Rough figures, taken from calculations and perturbed at random.

If approximate HSE06+SOC is used for the Si0.75Ge0.15625Sn0.09375/silicon interface on Si(001), the resulting hole barrier from the first layer into the second is 0.69 eV.
In approximate HSE06+SOC, the hole barrier from the first layer into the second associated with the indium phosphide/In0.25Al0.125Ga0.625As interface on InP(110) is -0.65 eV.
Within approximate HSE06+SOC, the hole barrier from the first layer into the second for the Hg0.375Cd0.625S0.3125Se0.6875/In0.0625Al0.9375P0.125Sb0.875 interface on AlAs0.0625Sb0.9375(110) comes to about -1.0 eV.
The approximate HSE06+SOC hole barrier from the first layer into the second for the In0.75Ga0.25As0.375P0.625/indium phosphide interface on InP(001) is about 0.43 eV.
The predicted hole barrier from the first layer into the second for the SiGe (25% Ge)/SiGe (37.5% Ge) interface on Si(001), using approximate HSE06+SOC, is -0.01 eV.
The approximate HSE06+SOC number for the hole barrier from the first layer into the second of the Al0.5625Ga0.4375As0.75P0.25/Al0.6875Ga0.3125As0.5625P0.4375 interface on AlAs0.875P0.125(001) is 0.07 eV.
For a system consisting of the InAlAs (68.75% In)/InAlAs (56.25% In) interface on InP(001), the approximate HSE06+SOC hole barrier from the first layer into the second is 0.2 eV.
Checked the approximate HSE06+SOC hole barrier from the first layer into the second for InP/In0.875Al0.125As0.0625P0.9375 on InP(001) and got about -0.11 eV.
In the case of the germanium/Si0.5625Ge0.3125Sn0.125 interface on Ge(001), the hole barrier from the first layer into the second from approximate HSE06+SOC is 0.27 eV.
With the approximate HSE06+SOC functional, the hole barrier from the first layer into the second for the AlAsP (18.75% P)/Al0.9375Ga0.0625As0.5625P0.4375 interface on GaAs(110) works out to about 0.1 eV.
Note that the approximate dielectric-dependent hybrid+SOC hole barrier from the first layer into the second for the lanthanum gallate/barium titanate interface on BaTiO3(001) is -0.36 eV.
Approximate HSE06+SOC predicts the hole barrier from the first layer into the second for the germanium/Si0.28125Ge0.65625Sn0.0625 interface on Ge(001) to be 0.13 eV.
For the KTa0.5Nb0.5O3/YLuO3 interface on NdScO3(001), the approximate dielectric-dependent hybrid+SOC hole barrier from the first layer into the second is -0.1 eV.
Within approximate HSE06+SOC, the hole barrier from the first layer into the second for the InAlAs (18.75% In)/AlGaAs (37.5% Al) interface on In0.1875Al0.8125As(001) comes to -0.2 eV.
For a system consisting of In0.8125Al0.1875P0.875Sb0.125/InP on InP(110), the approximate HSE06+SOC hole barrier from the first layer into the second is about 0.22 eV.
Applied to the gallium arsenide/GaPSb (12.5% Sb) interface on GaAs(001), approximate HSE06+SOC gives the hole barrier from the first layer into the second as 0.1 eV.
Note that the approximate dielectric-dependent hybrid+SOC hole barrier from the first layer into the second for Sr0.5Ca0.5SnO3/YScO3 on KTaO3(001) is -0.79 eV.
With approximate HSE06+SOC, the hole barrier from the first layer into the second for In0.3125Ga0.6875Sb/AlP0.3125Sb0.6875 on GaSb(001) is about 0.60 eV.
